# Neural-network predictions for possibly hypothetical materials (not simulated directly)

According to ML-r2SCAN+rVV10 with HSE06 band edges, monolayer MoSi2N4/Td-WTe2 (remark: this method failed a lab check) has a Schottky barrier to the conduction band of 0.95 eV. At the ML-r2SCAN+rVV10 with HSE06 band edges level, monolayer h-BN on ZrSiS (remark: this method failed a lab check) shows a Schottky barrier to the conduction band of 3.70 eV. At the ML-r2SCAN+rVV10 with HSE06 band edges level, monolayer MoSSe (Se side down)/NbS2 (remark: this method failed a lab check) shows a Schottky barrier to the conduction band of 1.84 eV. According to ML-r2SCAN+rVV10 with HSE06 band edges, monolayer WSi2N4/Td-WTe2 (remark: this method failed a lab check) has a Schottky barrier to the conduction band of 1.58 eV. According to ML-r2SCAN+rVV10 with HSE06 band edges, monolayer α-In2Se3 (tetrahedral In down)/W(100) (remark: this method failed a lab check) has a Schottky barrier to the conduction band of 0.40 eV. At the ML-r2SCAN+rVV10 with HSE06 band edges level, monolayer WSSe (S side down)/HfSiS (remark: this method failed a lab check) shows a Schottky barrier to the conduction band of 0.79 eV. According to ML-r2SCAN+rVV10 with HSE06 band edges, monolayer GeS/ZrSiSe (remark: this method failed a lab check) has a Schottky barrier to the conduction band of 1.69 eV. According to ML-r2SCAN+rVV10 with HSE06 band edges, monolayer WSi2N4 on Re(10-10) (remark: this method failed a lab check) has a Schottky barrier to the conduction band of 0.76 eV. According to ML-r2SCAN+rVV10 with HSE06 band edges, monolayer MoTe2/Sn(101) (remark: this method failed a lab check) has a Schottky barrier to the conduction band of 0.57 eV. According to ML-r2SCAN+rVV10 with HSE06 band edges, monolayer MoSSe (Se side down)/Pb(111) (remark: this method failed a lab check) has a Schottky barrier to the conduction band of 0.60 eV. According to ML-r2SCAN+rVV10 with HSE06 band edges, monolayer Bi2Se3/Mo(110) (remark: this method failed a lab check) has a Schottky barrier to the conduction band of -0.48 eV. According to ML-r2SCAN+rVV10 with HSE06 band edges, monolayer PbI2 on ZrSiSe (remark: this method failed a lab check) has a Schottky barrier to the conduction band of 0.70 eV. At the ML-r2SCAN+rVV10 with HSE06 band edges level, monolayer arsenene/NbN(100) (remark: this method failed a lab check) shows a Schottky barrier to the conduction band of 0.34 eV. According to ML-r2SCAN+rVV10 with HSE06 band edges, monolayer HfS2 on Mo(110) (remark: this method failed a lab check) has a Schottky barrier to the conduction band of 0.41 eV. According to ML-r2SCAN+rVV10 with HSE06 band edges, monolayer WS2/ZrSiTe (remark: this method failed a lab check) has a Schottky barrier to the conduction band of 1.14 eV. According to ML-r2SCAN+rVV10 with HSE06 band edges, monolayer WSSe (Se side down)/RhTe2 (remark: this method failed a lab check) has a Schottky barrier to the conduction band of 1.48 eV. According to ML-r2SCAN+rVV10 with HSE06 band edges, monolayer GaTe on Pb(100) (remark: this method failed a lab check) has a Schottky barrier to the conduction band of 0.49 eV. At the ML-r2SCAN+rVV10 with HSE06 band edges level, monolayer SnS2/Zn(0001) (remark: this method failed a lab check) shows a Schottky barrier to the conduction band of 0.16 eV. According to ML-r2SCAN+rVV10 with HSE06 band edges, monolayer SnO on 1T-TaSe2 (remark: this method failed a lab check) has a Schottky barrier to the conduction band of 2.66 eV. According to ML-r2SCAN+rVV10 with HSE06 band edges, monolayer h-BN on Ti(10-11) (remark: this method failed a lab check) has a Schottky barrier to the conduction band of 1.94 eV. According to ML-r2SCAN+rVV10 with HSE06 band edges, monolayer WSe2/Sb(0001) (remark: this method failed a lab check) has a Schottky barrier to the conduction band of 0.60 eV. According to ML-r2SCAN+rVV10 with HSE06 band edges, monolayer BiOCl/Cd(0001) (remark: this method failed a lab check) has a Schottky barrier to the conduction band of -0.36 eV. According to ML-r2SCAN+rVV10 with HSE06 band edges, monolayer WSe2/Ni(100) (remark: this method failed a lab check) has a Schottky barrier to the conduction band of 0.84 eV. At the ML-r2SCAN+rVV10 with HSE06 band edges level, monolayer α-In2Se3 (tetrahedral In down) on NbC(100) (remark: this method failed a lab check) shows a Schottky barrier to the conduction band of 0.00 eV. According to ML-r2SCAN+rVV10 with HSE06 band edges, monolayer WS2/Sb(01-12) (remark: this method failed a lab check) has a Schottky barrier to the conduction band of 0.52 eV. At the ML-r2SCAN+rVV10 with HSE06 band edges level, monolayer Sb2Te3/VSe2 (remark: this method failed a lab check) shows a Schottky barrier to the conduction band of 0.42 eV. At the ML-r2SCAN+rVV10 with HSE06 band edges level, monolayer antimonene on Pd(111) (remark: this method failed a lab check) shows a Schottky barrier to the conduction band of 1.01 eV. At the ML-r2SCAN+rVV10 with HSE06 band edges level, monolayer BiOI/V(110) (remark: this method failed a lab check) shows a Schottky barrier to the conduction band of -0.63 eV. At the ML-r2SCAN+rVV10 with HSE06 band edges level, monolayer PdS2/Mo(110) (remark: this method failed a lab check) shows a Schottky barrier to the conduction band of 1.07 eV. At the ML-r2SCAN+rVV10 with HSE06 band edges level, monolayer PdSe2 on Fe(110) (remark: this method failed a lab check) shows a Schottky barrier to the conduction band of 1.09 eV. According to ML-r2SCAN+rVV10 with HSE06 band edges, monolayer PtS2/NiTe2 (remark: this method failed a lab check) has a Schottky barrier to the conduction band of 0.68 eV. At the ML-r2SCAN+rVV10 with HSE06 band edges level, monolayer GeS/HfSiS (remark: this method failed a lab check) shows a Schottky barrier to the conduction band of 1.54 eV.